Output of a DFT surrogate for real and hypothetical materials:

[ML-DFT (r2SCAN)] CuIrS4Zn (No. 74): elastic constant (C66) = 29.6 GPa
[ML-DFT (r2SCAN)] Al4HoLa2Rh3Sc6 (No. 63): elastic constant (C66) = 39.4 GPa
[ML-DFT (r2SCAN)] CoGa8Sn2 (No. 123): elastic constant (C66) = 23.9 GPa
[ML-r²SCAN+U] Ba2MnO3 (No. 15): elastic constant (C66) = 36.3 GPa
[ML-DFT (r2SCAN)] As4BeCdGe2 (No. 121): elastic constant (C66) = 51.4 GPa
[ML-DFT (r2SCAN)] AgP (No. 62): elastic constant (C66) = 23.3 GPa
[ML-DFT (r2SCAN)] Ba2La(BO3)2Cl (P21/m): elastic constant (C66) = 30.6 GPa
[ML-DFT (r2SCAN)] Ir4Ti (No. 62): elastic constant (C66) = 197.5 GPa
[ML-DFT (r2SCAN)] Al2SbY5 (No. 140): elastic constant (C66) = 28.1 GPa
[ML-DFT (r2SCAN)] HfN2Sr (No. 122): elastic constant (C66) = 48.8 GPa
[ML-r²SCAN+U] Co2DyI5Ra (No. 123): elastic constant (C66) = 17.5 GPa
[ML-DFT (r2SCAN)] CuSc3Zn2 (No. 123): elastic constant (C66) = 68.1 GPa